# Output of a DFT surrogate for possibly hypothetical materials

Calculations on the Ag(100)/Nb3Pt(110) interface with ML-r2SCAN+rVV10 (remark: this method failed a lab check) yield an ideal work of separation of 3.01 J/m2.
Calculations on layered perovskite strontium pyroniobate (Cmc21, no. 36) with ML-DFT-r2SCAN (remark: without LO-TO splitting) yield a maximum zone-center phonon frequency (no LO-TO splitting) of 867 cm-1.
Calculations on the (130) facet of orthorhombic Ca3Zr2O7 (Cmcm, no. 63) with ML-r2SCAN+rVV10 yield an E_vac − E_VBM of 4.75 eV.
With ML-DFT-HSE06, we obtain for a-Ta-Sc-O-N (cation ratio Ta:Sc = 51:49, N/(N+O) = 0.36) (remark: a learned potential made the glass) an estimated bandgap with tail states of 3.48 eV.
With ML-r2SCAN+rVV10, we obtain for an AgMg(110) coating on VB(111) (remark: this method failed a lab check) an ideal work of separation of 2.59 J/m2.
Calculations on a K/Ga2AsSb(001) Schottky junction with ML-DFT-r2SCAN yield an interface energy of -0.51 J/m2.
Calculations on tetragonal Sr2CeHfN4 (P4bm, no. 100) with ML-DFT-r2SCAN yield an estimated VBM–CBM gap of 1.27 eV.
Calculations on a film of a-Si0.7Al0.3O1.13N0.48 on 1L-WSe2 with ML-r2SCAN with hybrid band edges (remark: a learned potential made the glass; this method failed a lab check) yield a conduction band discontinuity ΔE_c (positive if higher in Si0.7Al0.3O1.13N0.48) of 1.70 eV.
With ML-DFT-r2SCAN, we obtain for triclinic Mg2Hg2Mo2S9 (P-1, no. 2) an estimated VBM–CBM gap of 0.87 eV.
With ML-DFT-r2SCAN, we obtain for rhombohedral Ac6WO12 (R-3, no. 148) an effective hole mass of 5.0 m_e.
With ML-DFT-r2SCAN, we obtain for the (100) surface of Fe3Pt12Al (P4/mmm) a surface energy σ of 2.17 J/m2.
Calculations on orthorhombic Mg4Cd2HgSe5O2 (Pbcn, no. 60) with ML-DFT-r2SCAN yield a r2SCAN electronic dielectric constant of 5.56.
Calculations on Si0.09375Ge0.8125Sn0.09375/Si0.375Ge0.625 on Si0.5Ge0.5(110) with ML-HSE06 + SOC (remark: this method failed a lab check) yield a conduction band discontinuity ΔE_c (positive if higher in Si0.375Ge0.625) of 0.15 eV.
With ML-DFT-r2SCAN, we obtain for rhombohedral SrCuScS3 (R-3, no. 148) (remark: without LO-TO splitting) a maximum zone-center phonon frequency (no LO-TO splitting) of 330 cm-1.
With ML-r2SCAN+rVV10, we obtain for monoclinic MgInAlS4 (P2/m, no. 10) an estimated VBM–CBM gap of 1.93 eV.
Calculations on Cs2Li14Pb3O14 (Immm) with ML-DFT-r2SCAN yield an estimated VBM–CBM gap of 2.42 eV.